# Learned estimates of DFT results for possibly hypothetical materials (not calculations)

ML-r²SCAN predicts that silver aluminum telluride (AgAlTe4) [#13] has a cohesive energy of 2.8 eV per atom.
ML-r²SCAN predicts that intermetallic MgZr4Ru5 [#123] has a cohesive energy of 6.2 eV per atom.
ML-r2SCAN+rVV10 gives mercury zinc telluride (Hg2ZnTe3) [#12] a cohesive energy of 2.0 eV per atom.
ML-r²SCAN gives La8Be3Cd9I48 [P21] a cohesive energy of 2.8 eV per atom.
ML-r²SCAN predicts that intermetallic Ti3Ni2VAl3 [#189] has a cohesive energy of 4.7 eV per atom.
ML-r²SCAN gives HfCu4Al [F-43m] a cohesive energy of 4.4 eV per atom.
ML-r²SCAN predicts that In2TeS4 [#51] has a cohesive energy of 3.2 eV per atom.
ML-r²SCAN gives Al2ZnGeN4 [#6] a cohesive energy of 4.9 eV per atom.
ML-r²SCAN predicts that barium strontium molybdenum oxide (Ba2Sr4Mo6O25) [#115] has a cohesive energy of 5.7 eV per atom.
ML-r²SCAN gives intermetallic LaAg5Au5 [#2] a cohesive energy of 3.5 eV per atom.
ML-r²SCAN gives AgBSe2 [P21] a cohesive energy of 3.7 eV per atom.
ML-r2SCAN+rVV10 gives InMg2AsTe2 [#160] a cohesive energy of 3.2 eV per atom.
ML-r²SCAN predicts that lutetium magnesium aluminum oxide (Lu4MgAl6O16) [#12] has a cohesive energy of 6.7 eV per atom.
ML-r²SCAN gives LuBaGe4N7 [#186] a cohesive energy of 4.9 eV per atom.
ML-r²SCAN predicts that barium silver zinc germanide (BaAgZn2Ge) [#119] has a cohesive energy of 2.6 eV per atom.
ML-r²SCAN predicts that intermetallic MnSrGa [#107] has a cohesive energy of 2.8 eV per atom.